Compound, Space group, System, Theory, Predicted surface electronic gap [eV]
H3Co(CN)3, P63/m, (0001) slab, ML-r2SCAN, 1.47